HgZn₇O₈ (F4̄3m, no. 216), diffusion of interstitial Hg, ion charge: 2, path: the easiest by ML-r2SCAN on a learned potential's paths -> migration energy 0.4 eV
Zn₂MgSiSe₄ (Pmn2₁, no. 31), Vac_Zn migration, ion charge: 1, path: the easiest by ML-r2SCAN on a learned potential's paths -> migration energy 1.0 eV
CuZn(SO₄)₂ (C2/m, no. 12), Vac_O migration, ion charge: -2, path: the easiest by ML-r2SCAN on a learned potential's paths -> migration energy 0.8 eV
ScAu8In (C2/m), Au migration by the vacancy mechanism, path: the easiest by ML-r2SCAN on a learned potential's paths -> migration energy 0.5 eV
Mg2TiO4 (P4122), O migration by the vacancy mechanism, charge: -2, path: the easiest by ML-HSE06 on a learned potential's paths -> migration energy 0.8 eV
Sr₃Zn₂NiWO₉ (C2/c, no. 15), Vac_Ni migration, ion charge: 2, path: the easiest by ML-r2SCAN on a learned potential's paths -> migration energy 2.5 eV
AlVO4 (C2/m), O migration by the vacancy mechanism, charge: -2, path: the easiest by ML-HSE06 on a learned potential's paths -> migration energy 0.6 eV
CdAu₂Ge₂ (C2/m, no. 12), Vac_Cd migration, path: the easiest by ML-r2SCAN on a learned potential's paths -> migration energy 0.6 eV
CsAl₂O₄ (P2₁, no. 4), diffusion of interstitial Cs, ion charge: 2, path: the easiest by ML-HSE06 on a learned potential's paths -> migration energy 0.6 eV
HfSi₂ (Cmcm, no. 63), diffusion of interstitial Si, path: the easiest by ML-r2SCAN on a learned potential's paths -> migration energy 0.7 eV
Ga₈As₇P (F4̄3m, no. 216), diffusion of interstitial Ga, ion charge: 3, path: the easiest by ML-HSE06 on a learned potential's paths -> migration energy 0.9 eV
Ba₃Ca₃As₂P₄ (P6̄2m, no. 189), Vac_Ba migration, ion charge: 2, path: the easiest by ML-HSE06 on a learned potential's paths -> migration energy 1.0 eV